However they are worded, all statements below give machine-learned estimates of the named method's results, not calculations or measurements. Some random noise has been added.

Surrogate HSE06 puts the pairing energy (isolated neutral defects minus neutral pair, positive if bound) for the Mo-on-Al substitution adjacent to one Bi atom in place of a host As atom in AlAs (F-43m) at 0.9 eV.
The surrogate r2SCAN functional places the separation energy per unit area (after relaxation, impurity kept on the side that minimizes the energy) for the Ga(010)/4H-type SiC(11-20) junction incorporating Mg at a coverage of 1 ML (remark: not checked against measurements) at 1.4 J/m2.
What does surrogate HSE06 give for the pair binding energy (energy of the isolated neutral defects minus that of the neutral pair) of the nearest-neighbour pair of the Zn_Si substitutional defect and Zr at an interstitial site in SiGe, ordered as zinc blende (the real alloy is random)? 2.1 eV.
Our surrogate r2SCAN+rVV10 estimate of the relaxed work of separation (cost per unit area of detaching the film, with the impurity on the more favourable face) for the CuPd(110)/RuO2(100) (rutile structure) interface after the addition of 7.2e14 atoms/cm² of S (remark: this method has passed no lab check, and failed one on pairs that react) is about 0.8 J/m².
According to surrogate r2SCAN, the interface segregation energy (lowest-energy interface site minus semiconductor bulk site) for an interstitial C atom at the interface of Ge(001) with an overlayer of YSb (rock salt) (remark: an idealized interface) equals -1.74 eV.
We report the surrogate HSE06 pair binding strength (energy by which the neutral pair lies below its separate neutral constituents) for the nearest-neighbour pair of the Au interstitial and a single Bi atom replacing F in CaF2 (Fm-3m) as 2.13 eV.
In surrogate HSE06, the defect binding energy (pair and separate parts all uncharged, positive means bound) associated with a substitutional Ga atom adjacent to interstitial Pd in germanium is 0.8 eV.
System: one Mg atom in place of a host Ge atom at the interface of Ge(111) with an overlayer of PdSi (remark: an idealized interface); functional: surrogate r2SCAN; segregation energy (final minus initial energy as the dopant leaves the semiconductor interior for the best interface site): about -2.3 eV.
System: a layer of Cu(001) on a substrate of Sr-ended SrMoO3(001) (cubic perovskite structure) with 3.8 atoms of Cl per square nanometre sandwiched between them (remark: not checked against measurements); functional: surrogate r2SCAN; work of separation (relaxed, with the impurity staying on whichever surface gives the lower energy): 0.28 J/m2.
Q: What is the surrogate HSE06 pair dissociation energy (energy needed to split the neutral pair into isolated neutral defects) for a pair of adjacent defects in Si comprising Pt on a host lattice site and substitutional vanadium on the Si site? A: 2.2 eV.
For PdGa5 on Si(001) with interstitial Fe at the interface (remark: an idealized interface), the segregation energy per atom (most stable interface position minus a position inside the semiconductor) expected from surrogate r2SCAN is -2.00 eV.
The surrogate r2SCAN data give the dopant segregation energy (best interface site relative to the semiconductor interior, negative if the interface is preferred) for ScGe (CrB type) on Ge(111) with substitutional Te at the interface (remark: an idealized interface) as -1.8 eV.
Surrogate r2SCAN predicts the solute segregation energy (energy with the dopant at its preferred interface site less that with it in the semiconductor) for a single O interstitial sitting between the Lu3Si5 (AlB2 type with ordered vacancies) film and the Ge(110) surface (remark: an idealized interface) to be -4.2 eV.
Surrogate r2SCAN segregation energy (negative when the best interface site is more stable than a site inside the semiconductor) for Sb substituting for Si at the buried interface of Au2Ga (relaxed from COD 1510410)-covered Si(001) (remark: an idealized interface): -1.3 eV.
The surrogate r2SCAN value of the dopant segregation energy (positive if the dopant prefers the semiconductor interior to every interface site) for an extra Sc atom between lattice sites at an interface site in the amorphous Ta0.6Si0.4O2.3/Si(001) stack (remark: an idealized interface; a learned potential made the glass) is -2.9 eV.
In surrogate r2SCAN, the interfacial segregation energy (energy at the preferred interface site, taking the semiconductor interior as zero) associated with a single B interstitial at the plane of contact between GdSi (FeB type) and Ge(110) (remark: an idealized interface) is about -3.59 eV.
When a single F interstitial at the interface between Os and Si(001) (remark: an idealized interface) is treated with surrogate r2SCAN, the best-site segregation energy is about -1.5 eV.
System: monoclinic ZrO2 in which a single Zr vacancy has captured one Li atom in an interstitial position; functional: surrogate HSE06; neutral binding energy (referenced to the two isolated neutral defects, positive if pairing is favoured): 5.64 eV.
